# Surrogate-model predictions for real and hypothetical materials

[ML-HSE06 hybrid DFT] ordered MgTe0.5Se0.5 in No. 122: electronic dielectric constant = 4.7
[ML-r2SCAN meta-GGA] Pt8Sn4NiYBa3 in No. 160: bulk elastic modulus = 83 GPa
[ML-HSE06 hybrid DFT] MgAg2O4 in No. 88: electronic dielectric constant = 7.2
[ML-r2SCAN meta-GGA] InIr4La in No. 216: intrinsic resistivity at 300 K = 123 μΩ·cm
[ML-HSE06 hybrid DFT] ordered Ga0.875Al0.125P in No. 216, Si dopant on a Ga site (remark: further charges may be stable): trap level Et − Ev (0/+) = 2.2 eV
[ML-r2SCAN meta-GGA] Pt3Te4 on InAlP2 (110): specific interface energy γi = 0.5 J/m^2
[ML-DFT-LDA] Bi7Mg7V6 in No. 146: bulk elastic modulus = 67 GPa
[ML-HSE06 with spin–orbit coupling] interface of In0.9375Al0.0625As0.75P0.25 with Ga0.9375In0.0625Sb (substrate: GaSb(001)) (remark: this method failed a lab check): conduction band lineup (In0.0625Ga0.9375Sb measured from In0.9375Al0.0625As0.75P0.25) = 0.6 eV
[ML-r2SCAN+rVV10] Ga3KGe in No. 107, (107) facet: E_vac − EF = 3.6 eV
[ML-r2SCAN+D3] a-Te0.49Sb0.27Ge0.15Si0.09 (remark: a learned potential made the glass): formation energy = 0.1 eV atom⁻¹
[ML-HSE06 with spin–orbit coupling] interface of GaSb0.8125As0.1875 with Al0.625In0.375As (substrate: In0.35Ga0.65As(001)) (remark: this method failed a lab check): conduction band lineup (In0.375Al0.625As measured from GaAs0.1875Sb0.8125) = -0.1 eV
[ML-r2SCAN meta-GGA] a-Te0.56Ge0.26Ag0.18 (remark: a learned potential made the glass): static relative permittivity = 30
[ML-r2SCAN meta-GGA] AlAu2Ir2Mn2 in No. 139: formation energy from the elements = -0.5 eV atom⁻¹
[ML-r2SCAN+rVV10] Ir (001) on a Ru-terminated RuSi (111) (caesium chloride type) substrate (remark: this method failed a lab check): interfacial cleavage energy = 4.7 J/m^2
[ML-r2SCAN+rVV10] amorphous H at 3.044 g/cm³ (remark: a learned potential made the glass): formation energy = -0.2 eV atom⁻¹
[ML-RPBE] CuTi2Er5Sb5 in No. 5, (22-1) facet: RPBE ΔE_ads(*O) = -2.8 eV